Estimated by a model fitted to DFT

monoclinic HfO2, +3 state of In interstitial
functional: estimated HSE06
migration barrier: 2.36 eV

BAs in F-43m, 0 state of B-site Ca with an adjacent B vacancy, zinc-blende
functional: ML-estimated r2SCAN
diffusion barrier: 3.83 eV